Task: estimate the ML-r2SCAN result for Ti2RhZn in P4/mmm.
Answer: position of the lowest plasmon resonance 13.6 eV

Q: What does ML-r²SCAN+rVV10 give for AgSb3Te5IrS2 in C2/m?
A: The position of the lowest plasmon resonance is 17.5 eV.

Q: What does ML-r2SCAN give for VAuCu2 in P4/mmm?
A: The position of the lowest plasmon resonance is 11.7 eV.

Task: estimate the ML-r2SCAN result for ZrSn2Se in Cmcm.
Answer: position of the lowest plasmon resonance 16.7 eV

Q: What does ML-r2SCAN give for In6Rh5 in Immm?
A: The position of the lowest plasmon resonance is 12.4 eV.

Q: What does ML-r2SCAN give for VCrCuC in P-6m2?
A: The position of the lowest plasmon resonance is 12.8 eV.

Q: What does ML-r2SCAN give for MgIn3 in Pmmn?
A: The position of the lowest plasmon resonance is 11.5 eV.

Task: estimate the ML-r2SCAN result for YAu2Al3 in P6/mmm.
Answer: position of the lowest plasmon resonance 14.6 eV

Task: estimate the ML-r2SCAN result for Sr2Ca4Cu7Pd2Au2 in R-3.
Answer: position of the lowest plasmon resonance 8.7 eV

Task: estimate the ML-r2SCAN result for La4NiBi in C2/c.
Answer: position of the lowest plasmon resonance 11.1 eV

Task: estimate the ML-r2SCAN result for Y5Zn4Al in P4/mmm.
Answer: position of the lowest plasmon resonance 12.9 eV

Task: estimate the ML-r2SCAN result for Sr3ZnCd4Sn2Pt5 in Imm2.
Answer: position of the lowest plasmon resonance 11.1 eV

Q: What does ML-r2SCAN give for DyMo6Te8 in R-3?
A: The position of the lowest plasmon resonance is 19.7 eV.

Q: What does ML-r2SCAN give for Hf2Mn3Os3C8 in P4mm?
A: The position of the lowest plasmon resonance is 19.7 eV.

Task: estimate the ML-r2SCAN result for Ba2Au6InSi in R-3m.
Answer: position of the lowest plasmon resonance 9.6 eV

Task: estimate the ML-r2SCAN result for Sr2Ga3Ge in Pmm2.
Answer: position of the lowest plasmon resonance 12.3 eV